Surrogate-model predictions for known or invented materials.

With ML-r²SCAN+rVV10 with HSE06 band edges, we obtain for a bismuth (0001) coating on Sr-terminated strontium hafnate (101) an n-type Schottky barrier height of 3.53 eV.
Calculations on Ce(111) on LiF(110) (rock salt structure) with ML-r²SCAN+rVV10 with HSE06 band edges yield an n-type Schottky barrier height of 4.27 eV.
With ML-r²SCAN+rVV10 with HSE06 band edges, we obtain for a tantalum (110) coating on tantalum pentoxide (110) an n-type Schottky barrier height of 0.69 eV.
With ML-r²SCAN+rVV10 with HSE06 band edges, we obtain for an antimony (0001) coating on baddeleyite-structured zirconia (111) an n-type Schottky barrier height of 1.63 eV.
Calculations on Ni(111) on Na2O(111) (antifluorite structure) with ML-r²SCAN+rVV10 with HSE06 band edges yield an n-type Schottky barrier height of 2.52 eV.
Calculations on a niobium (110) coating on potassium bromide (110) with ML-r²SCAN+rVV10 with HSE06 band edges yield an n-type Schottky barrier height of 1.28 eV.
With ML-r²SCAN+rVV10 with HSE06 band edges, we obtain for a scandium trialuminide (111) coating on sodium chloride (110) an n-type Schottky barrier height of 2.40 eV.
With ML-r²SCAN+rVV10 with HSE06 band edges, we obtain for Mo(110) on ZrO2(101) (tetragonal zirconia structure) an n-type Schottky barrier height of 1.53 eV.
With ML-r²SCAN+rVV10 with HSE06 band edges, we obtain for a cerium (001) coating on Hf-terminated strontium hafnate (101) an n-type Schottky barrier height of 1.26 eV.
With ML-r²SCAN+rVV10 with HSE06 band edges, we obtain for a tungsten (110) coating on Pb-terminated lead titanate (100) an n-type Schottky barrier height of 0.67 eV.
Calculations on a silver (111) coating on magnesium tungstate ($\bar{1}$11) with ML-r²SCAN+rVV10 with HSE06 band edges yield an n-type Schottky barrier height of 0.63 eV.
With ML-r²SCAN+rVV10 with HSE06 band edges, we obtain for an indium (101) coating on barium fluoride (110) an n-type Schottky barrier height of 3.12 eV.
Calculations on a zinc (0001) coating on lanthanum phosphate (010) with ML-r²SCAN+rVV10 with HSE06 band edges yield an n-type Schottky barrier height of 3.33 eV.
With ML-r²SCAN+rVV10 with HSE06 band edges, we obtain for a Pt$_{3}$Sn (111) coating on tantalum pentoxide (111) an n-type Schottky barrier height of 1.54 eV.
With ML-r²SCAN+rVV10 with HSE06 band edges, we obtain for a gold (111) coating on yttrium phosphate (100) an n-type Schottky barrier height of 4.29 eV.
With ML-r²SCAN+rVV10 with HSE06 band edges, we obtain for a tantalum (110) coating on disilicon dinitride oxide (110) an n-type Schottky barrier height of 3.62 eV.
With ML-r²SCAN+rVV10 with HSE06 band edges, we obtain for a palladium (111) coating on scandium phosphate (100) an n-type Schottky barrier height of 2.67 eV.
With ML-r²SCAN+rVV10 with HSE06 band edges, we obtain for a rhenium (0001) coating on tantalum(V) nitride (110) an n-type Schottky barrier height of 0.42 eV.
With ML-r²SCAN+rVV10 with HSE06 band edges, we obtain for an iridium (001) coating on lanthanum aluminate (10$\bar{1}$0) an n-type Schottky barrier height of 2.57 eV.
With ML-r²SCAN+rVV10 with HSE06 band edges, we obtain for Al(111) on ZnTiO3(0001) (ilmenite structure) an n-type Schottky barrier height of 0.95 eV.
With ML-r²SCAN+rVV10 with HSE06 band edges, we obtain for Mo(110) on V2O5(001) (shcherbinaite structure) an n-type Schottky barrier height of 0.38 eV.
With ML-r²SCAN+rVV10 with HSE06 band edges, we obtain for a CuPd (110) coating on vanadium pentoxide (001) an n-type Schottky barrier height of 0.51 eV.
Calculations on Au(111) on ZnF2(110) (rutile structure) with ML-r²SCAN+rVV10 with HSE06 band edges yield an n-type Schottky barrier height of 1.50 eV.
Calculations on a platinum (001) coating on yttrium oxide (110) with ML-r²SCAN+rVV10 with HSE06 band edges yield an n-type Schottky barrier height of 2.96 eV.
With ML-r²SCAN+rVV10 with HSE06 band edges, we obtain for an iridium (111) coating on sodium fluoride (110) an n-type Schottky barrier height of 4.27 eV.
Calculations on a tungsten (110) coating on tantalum pentoxide (100) with ML-r²SCAN+rVV10 with HSE06 band edges yield an n-type Schottky barrier height of 1.14 eV.
Calculations on a tin (100) coating on lanthanum oxyorthosilicate ($\bar{1}$01) with ML-r²SCAN+rVV10 with HSE06 band edges yield an n-type Schottky barrier height of 2.78 eV.
With ML-r²SCAN+rVV10 with HSE06 band edges, we obtain for a titanium aluminide (101) coating on magnesium silicon nitride (100) an n-type Schottky barrier height of 2.63 eV.
Calculations on a silver (111) coating on boron oxide (01$\bar{1}$1) with ML-r²SCAN+rVV10 with HSE06 band edges yield an n-type Schottky barrier height of 2.96 eV.
With ML-r²SCAN+rVV10 with HSE06 band edges, we obtain for a molybdenum (110) coating on calcium fluoride (111) an n-type Schottky barrier height of 3.23 eV.
With ML-r²SCAN+rVV10 with HSE06 band edges, we obtain for CuAu(101) on LaScO3(001) (orthorhombic perovskite structure) an n-type Schottky barrier height of 2.85 eV.
With ML-r²SCAN+rVV10 with HSE06 band edges, we obtain for a gold (111) coating on barium sulfate (001) an n-type Schottky barrier height of 4.95 eV.